Learned estimates of DFT results for real and hypothetical materials (not calculations):

Calculations on amorphous Si₀.₄₁Al₀.₃₅Sr₀.₂₄O₁.₃₁₆N₀.₁₇₉ with ML-r2SCAN (remark: a learned potential made the glass) yield a formation energy of -2.87 eV/atom.